Estimates, from a fitted model

For each compound: ML-estimated characteristic Debye temperature [K]; ML-estimated thermal conductivity [W m⁻¹ K⁻¹]
strontium aluminum gallium germanide (SrAl0.93Ga0.07Ge), 258 11.2
manganese copper boride (MnCuB2) [#62], 654 18.6
Ge3RhY2, 329 9.0
BaSm2Mg9Co2Ir4, 246 11.1
lithium lanthanum rhenium oxide (Li2LaReO6), 408 2.38
Al-Mo compound Al41Mo8, 611 33.7
calcium manganese antimonide (CaMnSb), 255 3.60
Dy5Mg2Si4AgGe, 353 7.5
Y-Yb compound Y0.6Yb0.4 [#194], 161 3.51
Ti-Ir compound TiIr2, 344 21.7
K3Ni2O6Sb, 389 2.73
Zn-Bi compound Zn3Bi2, 158 1.81
zinc indium silver selenide (ZnInAgSe3), 197 0.90
SrCu2P2, 337 17.3
SrBiPt, 177 10.8
Nb-Al compound Nb5Al13, 626 13.2